# Learned estimates of DFT results for known or invented materials (not first-principles results)

* LaY3Al2Ni8Au2 (R3m): ML-r2SCAN meta-GGA least unscreened plasma energy over polarisations 2.6 eV